ML-DFT-r2SCAN predicts that trigonal Pa₂AuAl₃ (P3̄, #147) has a plasma frequency of 2.05 eV.

ML-r2SCAN with HSE06's shift gives amorphous Bi₀.₄₇B₀.₃₃Zn₀.₂O₁.₄ (remark: a learned potential made the glass; this method failed a lab check) a predicted Tauc gap of 3.60 eV.

ML-HSE06 with spin-orbit coupling where it matters, averaged at 300 K, over all directions predicts that orthorhombic AgCa₂AlTe₄ (Pmn2₁, #31) (carriers: holes) has a mean hole mass in HSE06 of 1.19 mₑ.

ML-HSE06 + SOC gives the junction between Al₀.₀₆₂₅Ga₀.₉₃₇₅As₀.₁₈₇₅Sb₀.₈₁₂₅ and Mg₀.₃₁₂₅Hg₀.₆₈₇₅S grown on In₀.₁₈₇₅Ga₀.₈₁₂₅Sb(001) (remark: this method failed a lab check) an electron barrier from the first layer into the second of -0.64 eV.

ML-DFT-HSE06 gives the (001) surface plane of tetragonal Zn₃BeTe₄ (I4̄2m, #121) (from the bulk band edges) an ionization energy of 5.34 eV.

ML-r2SCAN+rVV10 predicts that the (011) surface plane of monoclinic Pt₂VSe₃ (P2₁/m, #11) has a surface energy of 0.40 J/m².

ML-DFT-r2SCAN predicts that orthorhombic MgPtZn (Imma, #74) has a plasma frequency of 5.91 eV.

ML-r2SCAN+rVV10 with HSE06 band edges predicts that Rh(001) on C(110) (diamond structure) has an electron barrier of 4.10 eV.

ML-DFT-r2SCAN gives LaSr2Rh (Cmcm) (remark: without LO-TO splitting) a highest zone-center phonon of 145 cm⁻¹.

ML-DFT-r2SCAN predicts that amorphous Co₀.₀₇B₀.₄₂P₀.₅₁ (remark: a learned potential made the glass; the modulus is about 15% above a fully relaxed glass's) has a Young's modulus of 124 GPa.

ML-r2SCAN+rVV10 gives bilayer CrCuP₂Se₆ (remark: this method failed a lab check) a work of separation of 0.274 J/m².

ML-r2SCAN+rVV10 predicts that a CuAu(101)/Ti₂N(111) stack (remark: this method failed a lab check) has a work of separation of 2.70 J/m².

ML-DFT-r2SCAN gives monoclinic NaBaIn₃N₄ (P2/m, #10) a formation energy of -0.25 eV per atom.

ML-DFT-r2SCAN gives trigonal PbAg₂F₉ (P321, #150) a bulk modulus of 29.9 GPa.

ML-HSE06 + SOC gives the junction between In₀.₆₂₅Ga₀.₃₇₅As₀.₈₁₂₅P₀.₁₈₇₅ and In₀.₄₃₇₅Ga₀.₅₆₂₅As₀.₇₅Sb₀.₂₅ grown on InAs(110) (remark: this method failed a lab check) an electron barrier from the first layer into the second of 0.11 eV.

ML-r2SCAN+U predicts that rhombohedral Al₃MoO₆ (R3̄, #148) has a bulk modulus of 239 GPa.